Task: estimate the ML-HSE06 result for ScSe2SiTe (P-1).
Answer: predicted band gap 1.6 eV

Task: estimate the ML-HSE06 result for La2N3Sc (Immm).
Answer: predicted band gap 0.7 eV

Task: estimate the ML-HSE06 result for Ag2CaGa2MnSe6 (Cm).
Answer: predicted band gap 1.5 eV

Q: What does ML-PBE0 give for F15Hf2LuMg2 (P2/c)?
A: The predicted band gap is 10.1 eV.